Machine-learning estimates, not calculations

ML-estimated hybrid DFT (HSE06) predicts that Ga on O's site next to O on Zn's site in wurtzite ZnO in P63mc has a binding energy (> 0 is attractive) for EF at the VBM of 1.39 eV.
estimated DFT (r2SCAN) predicts that Pd_i diffusion in zinc-blende ZnSe in F-43m (q=+1) has a migration barrier of 0.24 eV.
surrogate hybrid DFT (HSE06) predicts that Be_i–F_O in HfZrO4 in Pc (compositionally ordered alloy) has a binding energy (> 0 is attractive) for (F_O-Be_i)[-3] formed from F_O[-1] + Be_i[-2] of 0.94 eV.
ML-predicted hybrid DFT (HSE06) predicts that Y_B–C_As in cubic BAs in F-43m has a binding energy (> 0 is attractive) for (C_As-Y_B)[-1] formed from C_As[-1] + Y_B[0] of 0.87 eV.
surrogate hybrid DFT (HSE06) predicts that a vanadium interstitial adjacent to an In substitutional on Mg in MgO in Fm-3m has a binding energy (> 0 is attractive) for neutral defects of 0.94 eV.
estimated hybrid DFT (HSE06) gives O_Te–As_Te in zinc-blende CdTe in F-43m (remark: shallow levels aren't counted) a charge-state transition level (+1/-1) referenced to the VBM of 0.27 eV.
ML-hybrid DFT (HSE06) gives F_i–Li_Si in alpha-quartz SiO2 in P3_221 a binding energy (> 0 is attractive) for neutral defects of 2.45 eV.
ML-predicted hybrid DFT (HSE06) predicts that F on As's site next to Re on Ga's site in zinc-blende GaAs in F-43m has a binding energy (> 0 is attractive) for neutral defects of 0.99 eV.
surrogate DFT (r2SCAN) predicts that W_i diffusion in tetragonal ZrO2 in P4_2/nmc (q=0) has a migration barrier of 1.84 eV.
ML-predicted hybrid DFT (HSE06) predicts that K_i–H_i in C in Fd-3m has a binding energy (> 0 is attractive) for (H_i-K_i)[0] formed from H_i[-1] + K_i[+1] of 2.03 eV.
estimated hybrid DFT (HSE06) predicts that K_i–Re_In in InGaZnO4 in P2/m (compositionally ordered alloy) has a binding energy (> 0 is attractive) for (Re_In-K_i)[+4] formed from Re_In[+3] + K_i[+1] of -0.93 eV.
estimated hybrid DFT (HSE06) gives S on P's site next to interstitial Ni in zinc-blende InP in F-43m a binding energy (> 0 is attractive) for (S_P-Ni_i)[+1] formed from S_P[+1] + Ni_i[0] of 0.04 eV.
ML-predicted hybrid DFT (HSE06) gives Ba on In's site next to Zn on Ga's site in CuAu-I ordered InGaAs2 in P-4m2 (an ordered alloy) (remark: shallow levels aren't counted) a charge-state transition level (0/-1) referenced to the VBM of 0.3 eV.
estimated hybrid DFT (HSE06) gives Sc_Si–In_Si in diamond cubic Si a binding energy (> 0 is attractive) for (In_Si-Sc_Si)[-1] formed from In_Si[-1] + Sc_Si[0] of 0.58 eV.
ML-hybrid DFT (HSE06) gives Mg_Si–La_Si in zircon-type HfSiO4 (remark: shallow levels aren't counted) a charge-state transition level (+2/+1) referenced to the VBM of 0.27 eV.
estimated hybrid DFT (HSE06) gives Co_i–Be_i in alpha-Al2O3 in R-3c (remark: shallow levels aren't counted) a charge-state transition level (+4/+3) referenced to the VBM of 2.61 eV.
surrogate hybrid DFT (HSE06) gives Sb_Zn–C_Te in cubic ZnTe a binding energy (> 0 is attractive) for (C_Te-Sb_Zn)[-1] formed from C_Te[-2] + Sb_Zn[+1] of 1.21 eV.
ML-estimated hybrid DFT (HSE06) predicts that C_Hf–As_O in monoclinic HfO2 in P2_1/c has a binding energy (> 0 is attractive) for (As_O-C_Hf)[-5] formed from As_O[-1] + C_Hf[-4] of 1.04 eV.
ML-estimated hybrid DFT (HSE06) gives Cu_i–In_C in 4H-SiC a binding energy (> 0 is attractive) for EF at the CBM of 0.08 eV.
ML-estimated hybrid DFT (HSE06) predicts that Nb on Mo's site next to Ta on Mo's site in 2H-MoS2 in P63/mmc (remark: shallow levels aren't counted) has a charge-state transition level (-1/-2) referenced to the VBM of 0.36 eV.
ML-hybrid DFT (HSE06) predicts that Zn_Al–Mo_Al in wurtzite AlN in P6_3mc has a binding energy (> 0 is attractive) for (Mo_Al-Zn_Al)[0] formed from Mo_Al[+1] + Zn_Al[-1] of 0.63 eV.
surrogate hybrid DFT (HSE06) gives O on Zr's site next to S on O's site in ZrSiO4 in I41/amd (remark: shallow levels aren't counted) a charge-state transition level (-2/-3) referenced to the VBM of 4.97 eV.
estimated hybrid DFT (HSE06) gives Sc_Ga–N_O in β-Ga2O3 in C2/m a binding energy (> 0 is attractive) for (N_O-Sc_Ga)[+2] formed from N_O[+2] + Sc_Ga[0] of -0.47 eV.
estimated hybrid DFT (HSE06) predicts that La_Sn–Al_Sn in tetragonal SnO (remark: shallow levels aren't counted) has a charge-state transition level (+2/0) referenced to the VBM of 0.07 eV.